Formula, Space group, System, Method, Remark, Result
Mg4Se3S, Pmn21, "N on S's site, in the growth that favours it most", ML-r2SCAN+rVV10 with HSE06 band edges, further charges may be stable, ΔHf (EF = E_VBM + Eg/2) 1.24 eV
CdCN2(01-12) on a La2SiO5(100) substrate, -, -, ML-r2SCAN+rVV10 with HSE06 band edges, -, VBM of CdCN2 relative to La2SiO5 1.45 eV
V3Si on α-Ga2O3(0001), -, -, ML-r²SCAN, -, interfacial energy γ -1.08 J m⁻²
hexagonal Zr5Ga4, "P63/mcm, #193", (0001) facet, an ML model of the study of adsorption in HSE06 (starting from r2SCAN's structures), -, hybrid-DFT (HSE06) adsorption energy for *H -1.36 eV
3C-SiC/Tm0.9Ba0.1O1.45 interface, -, -, ML-r2SCAN with hybrid band edges, a learned potential made the glass; this method failed a lab check; 4f levels left out, "conduction band offset (CBO, Tm0.9Ba0.1O1.45 relative to 3C-SiC) 2.78 eV"
In0.8125Ga0.1875As/In0.1875Ga0.8125Sb heterojunction (substrate: InSb(001)), -, -, ML-HSE06 + SOC, this method failed a lab check, VBM of In0.8125Ga0.1875As relative to In0.1875Ga0.8125Sb -0.29 eV
rhombohedral NaSr3PdO6, "R-3c, #167", -, ML-HSE, -, predicted energy band gap 0.00 eV
rhombohedral Na2Ba3Sr3Ca2Ga6N12, "R-3m, #166", (0001) facet, ML-r²SCAN, -, surface energy γ 0.55 J m⁻²
Hg0.375Zn0.625Se/MgSe on In0.6875Ga0.3125As(001), -, -, ML-HSE06 + SOC, this method failed a lab check, CBM of MgSe relative to Hg0.375Zn0.625Se 1.39 eV
TiAl3(001) contact to NaCl(110), -, -, ML-r2SCAN+rVV10 with HSE06 band edges, this method failed a lab check, Schottky barrier to the conduction band 1.54 eV
Au3In on O-terminated diamond(001), -, -, ML-r2SCAN with HSE06 band edges, this method failed a lab check, Schottky barrier to the conduction band 3.08 eV
triclinic Li2TlPdBr6, "P-1, #2", -, ML-r2SCAN+rVV10, -, electron effective mass m* 1.26 mₑ
amorphous Hf0.9Nb0.1O1.25N0.53 on 4H-SiC, -, -, ML-r2SCAN with hybrid band edges, a learned potential made the glass; this method failed a lab check, "conduction band offset (CBO, Hf0.9Nb0.1O1.25N0.53 relative to 4H-SiC) -0.18 eV"
K2O(110) on an InGaSb2(100) [zincblende (110)] substrate, -, -, ML-r2SCAN+rVV10 with HSE06 band edges, -, VBM of K2O relative to InGaSb2 -1.98 eV
β-Al0.75Ga1.25O3/β-InGaO3 heterojunction (substrate: β-Al0.75Ga1.25O3(001)), -, -, an ML model of a dielectric-dependent hybrid + SOC, this method failed a lab check, VBM of β-Al0.75Ga1.25O3 relative to β-InGaO3 -0.48 eV
amorphous Mg63Sb37 oxide, -, -, ML-r²SCAN, a learned potential made the glass, predicted bandgap with tail states 2.99 eV
amorphous Si25Ge8Sb9Te58, -, -, ML-r2SCAN+rVV10, a learned potential made the glass, elastic modulus (E) 19.9 GPa
tetragonal Hf2Pd2AlSb, "I-42d, #122", "N on the Sb site, optimal growth conditions for forming the defect", ML-r2SCAN with HSE06 band edges, further charges may be stable, ΔHf (EF = E_VBM + Eg/2) 5.99 eV
a-Si0.71Ba0.29O1.223N0.325, -, -, ML-r2SCAN+rVV10, a learned potential made the glass, elastic modulus (E) 70 GPa
amorphous Al18Sb57Se10Te15, -, -, ML-r2SCAN+rVV10, a learned potential made the glass, elastic modulus (E) 34.3 GPa
Na4MgNp3N8, R-3m, (01-15) surface, ML-r²SCAN, -, ionization potential (IP) 3.05 eV
CuZn(110) on Al2O3(11−20) (corundum structure), -, -, ML-r2SCAN+rVV10 with HSE06 band edges, -, Schottky barrier to the conduction band 3.24 eV
amorphous 69.9HfO2·20.8ZnO·9.3B2O3, -, -, ML-r²SCAN, a learned potential made the glass, zero-frequency dielectric constant 16.0
monolayer SnSe on Ir(111), -, -, ML-r2SCAN+rVV10 with HSE06 band edges, this method failed a lab check, Schottky barrier to the conduction band 0.77 eV